Surrogate-model predictions for materials that may not exist (not first-principles results):

| Formula | Space group | System | Functional | Result |
|---|---|---|---|---|
| Bi11AuPd6 | Pmm2, No. 25 | (031)-oriented surface | ML-RPBE | adsorption energy of HCOO by RPBE -0.63 eV |
| WLa15N16 | P-31m, No. 162 | (10-12)-oriented surface | an ML model of the study of adsorption in HSE06 (starting from r2SCAN's structures) | adsorption energy of N by HSE06 -0.53 eV |
| Co3IrY2 | Cm, No. 8 | (100)-oriented surface | ML-RPBE | adsorption energy of O by RPBE -1.87 eV |
| Al3Ti2Hf2 | P6/mmm, No. 191 | (0001)-oriented surface | ML-RPBE | adsorption energy of H by RPBE -0.93 eV |
| ZnReNa2 | Fm-3m, No. 225 | (210)-oriented surface | ML-r2SCAN meta-GGA | adsorption energy of H by r2SCAN -0.58 eV |
| Ti2LiS4 | P-3m1, No. 164 | (0001)-oriented surface | ML-RPBE | adsorption energy of H by RPBE 0.43 eV |
| C7H6N2O5 | Cc, No. 9 | (101)-oriented surface | ML-RPBE | adsorption energy of N2 by RPBE 2.11 eV |
| TiCu3Te4 | P-43m, No. 215 | (100)-oriented surface | an ML model of the study of adsorption in HSE06+D4 (starting from r2SCAN+rVV10's structures) | adsorption energy of S by HSE06+D4 0.12 eV |
| CaSiH | R-3m, No. 166 | (10-110)-oriented surface | ML-BEEF-vdW, on RPBE's structures | adsorption energy of O by BEEF-vdW -1.69 eV |
| CaAuZn5 | Pnma | (013) surface | ML-r2SCAN meta-GGA | adsorption energy of S by r2SCAN -2.05 eV |
| Ti4GeBr3 | R-3m, No. 166 | (01-18)-oriented surface | an ML model of the study of adsorption in HSE06+D4 (starting from r2SCAN+rVV10's structures) | adsorption energy of CO by HSE06+D4 -1.15 eV |
| Ir3Y4 | P63/m, No. 176 | (0001)-oriented surface | ML-r2SCAN meta-GGA | adsorption energy of C by r2SCAN 1.95 eV |
| W8Nb2Ta | C2/m, No. 12 | (20-1)-oriented surface | ML-r2SCAN meta-GGA | adsorption energy of CH3 by r2SCAN -0.28 eV |
| Sn3Tc2Fe | Imm2, No. 44 | (010)-oriented surface | ML-RPBE | adsorption energy of H by RPBE -0.56 eV |
| GaVTi3Ge7 | Pmm2, No. 25 | (001)-oriented surface | ML-RPBE | adsorption energy of O by RPBE 0.25 eV |
| Ru3Co7Sr14Cs4 | Pmna, No. 53 | (211)-oriented surface | an ML model of the study of adsorption in HSE06 (starting from r2SCAN's structures) | adsorption energy of CO by HSE06 -1.68 eV |